Estimated by a model fitted to DFT

ML-predicted HSE06 run on silicon, selenium at a silicon site next to a copper atom at an interstitial site finished: pair binding energy at total charge +1 = 0.64 eV
ML-HSE06 run on monoclinic HfO2, Nb_Hf-Cu_i complex finished: stabilization energy of the pair in Nb_Hf(-1) + Cu_i(+1) → Nb_Hf–Cu_i(0) = 0.75 eV
surrogate HSE06 run on theta-Al2O3 [C2/m], substitutional Mg on the Al site paired with substitutional Ta on the Al site at nearest-neighbour distance finished: binding energy (positive if they attract) (Fermi level at the conduction band's bottom) = -0.11 eV
ML-predicted HSE06 run on 3C-SiC, nearest-neighbor pair of an extra, interstitial Li atom and B replacing a C atom finished: energy lowering upon pairing, B_C(-1) + Li_i(+1) → B_C–Li_i(0) = 0.93 eV